# Neural-network predictions for known or invented materials (not simulated directly)

| Crystal | Space group | Functional | Remark | Result |
|---|---|---|---|---|
| Rb3TiCu2Bi3O12 | Cmc21 | ML-DFT-r2SCAN | - | hole effective mass m_p* 4.6 m0 |
| tetragonal N1 Sc1 Tl1 Zr1 | I-4, #82 | ML-r²SCAN+rVV10 | - | E_form -1.20 eV per atom |
| trigonal Al3 Au11 Sn2 Ti10 | P-3m1, #164 | ML-DFT-r2SCAN | - | ω_p 1.99 eV |
| Au(001) on MgSiN2(100) (β-NaFeO2 structure) | - | ML-r²SCAN+rVV10 with HSE06 band edges | - | n-type barrier height 3.67 eV |
| P-31c Ti6O(0001) on Pnma BaCO3(001) | - | ML-r²SCAN+rVV10 with HSE06 band edges | this method failed a lab check | n-type barrier height 0.92 eV |
| hexagonal Cu1 Mg4 Pr1(11-20) slab | P-62m, #189 | ML-DFT-r2SCAN | - | ΔE_H* (r2SCAN) -0.80 eV |
| cubic Ag1 Al4 Ca3(110) slab | Im-3m, #229 | ML-DFT-r2SCAN | - | surface energy σ 0.71 J/m^2 |
| ZrNCl monolayer/Ta2Se interface | - | ML-r²SCAN+rVV10 with HSE06 band edges | this method failed a lab check | n-type barrier height 0.16 eV |